According to ML-r²SCAN, the (010) surface of Sr2Pt9Al16 (Immm) has a work function of 4.00 eV.
At the ML-r²SCAN level, Cu4RhC2 (Cmcm) (remark: without LO-TO splitting) shows a highest zone-center phonon frequency of 946 cm⁻¹.
According to ML-r²SCAN, the Ba2Ni3(011) surface (Cmce) has a work function of 2.17 eV.
According to ML-r²SCAN, MgMnSc2O6 (P6_3/m) has a formation energy of -3.07 eV per atom.
At the ML-r²SCAN level, LaEu4H17Pb3 (P2/m) shows a shear modulus of 23.9 GPa.
According to an ML model of a dielectric-dependent hybrid + SOC, the junction between BaSnO3 and BiScO3 on a (001) NaNbO3 substrate (remark: this method failed a lab check) has a hole barrier from the first layer into the second of -1.64 eV.
According to ML-r2SCAN with HSE06 band edges, ZnSe(001) covered by MoP (remark: this method failed a lab check) has an electron barrier of 1.26 eV.
At the ML-r2SCAN+rVV10 with HSE06 band edges level, the MoTe2 monolayer/Pt(100) interface (remark: this method failed a lab check) shows an electron barrier of 0.82 eV.
At the ML-r²SCAN level, a-SiO2–Al2O3–TiO2–Y2O3 (69.8 mol% SiO2, 13.6 mol% Al2O3, 11.8 mol% TiO2, 4.7 mol% Y2O3) (remark: a learned potential made the glass) shows a formation energy of -3.05 eV/atom.
According to ML-r2SCAN+rVV10 with HSE06 band edges, the P_S defect in BaTeS3 (Pnma) (remark: further charges may be stable) has a transition level above valence band (0/-1) of 1.41 eV.
According to ML-r2SCAN+rVV10, C20H17GeN (P-1) has a hole mass of 9.9 m_e.
According to ML-r²SCAN, Zn3Ba/amorphous HfO2 (remark: a learned potential made the glass) has a unrelaxed work of separation of 1.82 J/m².
At the ML-HSE level, the In_Cd defect in Cd2ZnSiS4 (Pmn2_1) (remark: further charges may be stable) shows a transition level above valence band (+1/0) of 1.57 eV.
According to ML-r²SCAN, the (114) surface of NbZnPd2 (Pmmm) has a work function of 4.56 eV.
According to ML-r2SCAN+rVV10, quasi-harmonic to first order, SnCd2Po3 (Cc) has a mean linear thermal expansion at 300 K by r2SCAN of 5.6 10⁻⁶/K.
At the ML-r²SCAN level, Sc2FePtBi2 (I-42d) (remark: without LO-TO splitting) shows a highest zone-center phonon frequency of 235 cm⁻¹.
At the ML-r²SCAN level, GdAg9Au17 (Cm) shows a plasma frequency of 5.39 eV.
According to ML-r2SCAN+rVV10, Pnma CaSc2O4(001) on Fm-3m K2PdCl6(111) (remark: this method failed a lab check) has a work of separation of 0.49 J/m².
According to ML-r2SCAN0, La2Ge3H8C10O11 (P-1) (remark: without LO-TO splitting) has a highest zone-center phonon frequency of 3424 cm⁻¹.
According to ML-HSE06 + SOC, the junction between In0.5625Ga0.4375As and InP on a (001) GaSb substrate (remark: this method failed a lab check) has an electron barrier from the first layer into the second of 0.41 eV.
At the ML-r2SCAN, quasi-harmonic to first order level, LiPd2Y15 (P-6m2) shows a mean linear thermal expansion at 300 K by r2SCAN of 11.0 10⁻⁶/K.
According to ML-r2SCAN+rVV10, amorphous Mg60Al25La15 oxynitride with 30% N (remark: a learned potential made the glass) has a Young's modulus of 119 GPa.
At the ML-r²SCAN level, the Hf2NiPt(010) surface (Amm2) shows a work function of 4.13 eV.
According to ML-r2SCAN+rVV10, the (010) surface of Li5Ho6CuO12 (Cmc21) (remark: 4f levels left out) has an ionization potential of 4.10 eV.